Estimates from a network trained on simulations (not calculations):

ML-DFT (r2SCAN) gives the LaSSe(100) surface (P4bm, No. 100) a specific surface energy of 0.6 J/m2.